Approximate values from a learned model for real and hypothetical materials

Task: estimate the ML-r2SCAN+rVV10 result for amorphous HfYOx (Hf:Y = 81:19) (remark: a learned potential made the glass).
Answer: density 8.74 g/cm³

Task: estimate the ML-r²SCAN result for CdInPTe(010) in Pca2_1, No. 29.
Answer: ionization energy 5.37 eV

Task: estimate the ML-r2SCAN+rVV10 result for Sr6V2O11 in P1.
Answer: bulk modulus 81 GPa

Task: estimate the ML-r²SCAN result for ZnSe2O5 in C2/c, No. 15.
Answer: hole mass 2.28 m_e

Task: estimate the ML-r²SCAN result for Lu in contact with 4H-SiC(0001).
Answer: interface energy 0.42 J/m²

Q: What does ML-r2SCAN+rVV10 with HSE06 band edges give for a Fm-3m KF(100)/Cm ScAl3N4(010) [wurtzite (11-20)] stack?
A: The valence offset (film less substrate) is -4.52 eV.

Task: estimate the ML-r2SCAN+rVV10 with HSE06 band edges result for a P-3m1 Sb2Te(0001)/R3m GeTe(11-20) Schottky contact, coincidence cell 2 (remark: this method failed a lab check).
Answer: electron barrier 0.47 eV

Q: What does ML-r²SCAN give for Y2Hf3Cu4Ru6Au in Cm, No. 8?
A: The bulk modulus is 168 GPa.

Q: What does ML-r²SCAN give for BaLaOP in Pmc2_1, No. 26?
A: The bulk modulus is 44.7 GPa.

Q: What does ML-r²SCAN give for MnHoO2 in P2_1/c, No. 14?
A: The shear modulus is 45.5 GPa.

Task: estimate the ML-r2SCAN+rVV10 result for Al2GaAs3(001) in I-4m2, No. 119 (from the bulk band edges).
Answer: ionization energy 5.27 eV

Task: estimate the ML-r2SCAN+rVV10 with HSE06 band edges result for I41/a HfGeO4(112) on Fd-3m ZnAl2S4(110).
Answer: valence offset (film less substrate) -2.11 eV

Task: estimate the ML-r2SCAN+rVV10 result for amorphous Zr-Al-O-N (cation ratio Zr:Al = 86:14, N/(N+O) = 0.28) (remark: a learned potential made the glass).
Answer: formation energy -3.01 eV/atom

Q: What does ML-r²SCAN give for BaCaTi3Al3B2 in Pm-3m, No. 221?
A: The mean linear thermal expansion at 300 K is 9.5 ppm/K.

Q: What does ML-r²SCAN give for Cs2CaThO4 in I-4, No. 82?
A: The hole mass is 3.3 m_e.

Q: What does ML-r2SCAN with HSE06 band edges give for substitutional Li on the Ag site in AgCuS in Pnma, No. 62 (growth conditions giving the lowest defect formation energy) (remark: further charges may be stable)?
A: The formation energy with Fermi level in mid gap is 0.28 eV.